* Ba8GePd3S3O9F8 (No. 7): ML-r²SCAN (remark: without LO-TO splitting) highest phonon wavenumber at q = 0 (without LO–TO splitting) 825 cm⁻¹
* Ti17O24N6 (No. 5): ML-PBEsol+U (remark: without LO-TO splitting) highest phonon wavenumber at q = 0 (without LO–TO splitting) 863 cm⁻¹
* CrMg2SbO6 (No. 14): ML-r2SCAN+U (remark: without LO-TO splitting) highest phonon wavenumber at q = 0 (without LO–TO splitting) 762 cm⁻¹
* Li7TaS6O24 (No. 148): ML-r²SCAN (remark: without LO-TO splitting) highest phonon wavenumber at q = 0 (without LO–TO splitting) 1290 cm⁻¹
* AlCrB2O6 (No. 148): ML-r2SCAN+U (remark: without LO-TO splitting) highest phonon wavenumber at q = 0 (without LO–TO splitting) 1272 cm⁻¹
* Ho2K3I9 (No. 167): ML-r2SCAN+rVV10 (remark: without LO-TO splitting) highest phonon wavenumber at q = 0 (without LO–TO splitting) 164 cm⁻¹
* BaS3O7 (P21/c): ML-r²SCAN (remark: without LO-TO splitting) highest phonon wavenumber at q = 0 (without LO–TO splitting) 1216 cm⁻¹
* ordered Zn0.25Hg0.75Te0.5Se0.125S0.375 (No. 123): ML-r2SCAN+rVV10 (remark: without LO-TO splitting) highest phonon wavenumber at q = 0 (without LO–TO splitting) 282 cm⁻¹
* PtSnSb (P21/c): ML-r²SCAN (remark: without LO-TO splitting) highest phonon wavenumber at q = 0 (without LO–TO splitting) 200 cm⁻¹
* HfHoB4 (No. 191): ML-r²SCAN (remark: without LO-TO splitting) highest phonon wavenumber at q = 0 (without LO–TO splitting) 754 cm⁻¹
* TiLuO3 (No. 9): ML-PBEsol+U (remark: without LO-TO splitting) highest phonon wavenumber at q = 0 (without LO–TO splitting) 685 cm⁻¹
* Co2Ca3O5Cl2 (No. 199): ML-r2SCAN+U (remark: without LO-TO splitting) highest phonon wavenumber at q = 0 (without LO–TO splitting) 714 cm⁻¹